# Learned estimates of DFT results for known or invented materials

SrMgNCl in R-3m by ML-r²SCAN+rVV10 shifted to the HSE06 gap -> n at 589 nm 2.04
K7Ta2Ag3O10 in P-1, #2 by ML-r²SCAN shifted to the HSE06 gap -> n at 589 nm 1.87